Machine-learning estimates for real and hypothetical materials

At the ML-DFT (r2SCAN) level, Pt5In2As4 in Cm, #8 shows a bulk modulus of 126 GPa.